Predictions of a model fitted to DFT for possibly hypothetical materials

## Ag2F(01-11) [P-3m1]/Al2O3(0001) [R-3c] contact
ML-r2SCAN+rVV10 with HSE06 band edges results
remark: this method failed a lab check
φBn: 5.34 eV

## Ti2MoIrPt8 (space group P6_3/mmc)
ML-DFT (r2SCAN) results
bulk elastic modulus: 270 GPa

## Hf0.9Ba0.1O1.9 on 4H-SiC
ML-r2SCAN with hybrid band edges results
remark: a learned potential made the glass; this method failed a lab check
conduction band offset (CBO, Hf0.9Ba0.1O1.9 relative to 4H-SiC): 0.84 eV

## Hf3TiCu2Pd2Ge4 (space group Cmm2)
ML-DFT (r2SCAN) results
bulk elastic modulus: 149 GPa

## Ba3Al6Ni6Ge4 (space group C2)
ML-DFT (r2SCAN) results
modulus of rigidity: 39.7 GPa

## ScIr/ZnO(10-10) interface
ML-r2SCAN with HSE06 band edges results
remark: this method failed a lab check
φBn: -0.25 eV

## H25C20N3O5 (space group P-1)
ML-r2SCAN+rVV10 results
electron effective mass: 10.6 m_0

## Li2Ni3F8 (space group C2/m)
ML-DFT (r2SCAN) results
E_form: -2.51 eV per atom

## NiIn2GeO6 (space group R3)
ML-r2SCAN+U results
modulus of rigidity: 80 GPa

## GaAs1−xPx (x = 0.1875)–InxAl1−xP (x = 0.1875) heterointerface, (110) orientation, at the in-plane lattice constant of GaAs
ML-HSE06+SOC results
remark: this method failed a lab check
valence band offset of GaAs0.8125P0.1875 with respect to In0.1875Al0.8125P: 0.80 eV

## VRhIr6 (space group P4/mmm)
ML-DFT (r2SCAN) results
intraband plasma frequency: 6.17 eV

## In0.6875Ga0.3125As/In0.375Al0.625As0.875Sb0.125 on InP(001)
ML-HSE06+SOC results
remark: this method failed a lab check
conduction band offset of In0.375Al0.625As0.875Sb0.125 with respect to In0.6875Ga0.3125As: 0.77 eV